Estimated by a model fitted to DFT

According to ML-estimated r²SCAN+rVV10, Fm-3m Ir(110) on Fd-3m LaPt2(110) has an ideal work of separation of 4.73 J m-2.